Output of a DFT surrogate for materials that may not exist (not calculations)

At the ML-r²SCAN level, CaBi2O4 (#227) shows a κ_min of 0.62 W/mK.
According to ML-r²SCAN, the (1 0 5) C13H12O3 surface (#44) has an isotropic part of the surface stress tensor (positive for tension) of 0.1 N/m.
According to ML-r²SCAN, Fe4ZnAl3 (Im-3m) has an imaginary part of the interband dielectric function at 1.5 eV of 22.
At the ML-r²SCAN shifted to the HSE06 gap level, Ba2Ag2AsP (P-6m2) shows a long-wavelength Δn of 0.6.
According to ML-r²SCAN shifted to the HSE06 gap, HgFe2F8 (#124) has an index of refraction at 589 nm for light polarized perpendicular to the c-axis of 1.7.
According to ML-r²SCAN, BaAgAs (#129) has an effective hole mass along the crystallographic c axis of 1.4 m0.
According to ML-r²SCAN+rVV10, Te18H20O8Sb2Zr (#5) has a Pugh's ratio B/G of 2.0.
According to ML-r²SCAN+U, Na4Co3ScO8 (#166) has a highest magnetic moment on any atom of 2.0 μ_B.
According to ML-r²SCAN+U, NdYCr2Te2O12 (#3) has a lattice vibrational free energy at 200 K of 63 meV atom⁻¹.
According to ML-r²SCAN, Ti4GeSi3 (P63/mmc) has an unscreened Drude plasma energy of 2.9 eV.
At the ML-r²SCAN level, Al14Zn7GaPd12 (#122) shows a second-order elastic constant C33 of 185 GPa.
At the ML-r²SCAN+rVV10 level, spinel cadmium aluminum selenide (300 K) shows a heat-capacity-weighted anharmonic phonon linewidth as a percentage of frequency of 2.0.
According to ML-r²SCAN, HoErGe2Rh2 (Pnma) has a second-order elastic constant C12 of 86 GPa.
At the ML-r²SCAN+SOC level, Ca2AsI (#122) shows a conduction-electron spin splitting of 0 meV.
At the ML-r²SCAN shifted to the HSE06 gap level, NaGaSn2N4 (I-42m) shows a coefficient of direct absorption for 589 nm light of 3 per μm.
According to ML-r²SCAN, TaP3C24 (I4/mmm) has a Θ_D from the first moment of the phonon DOS of 1412 K.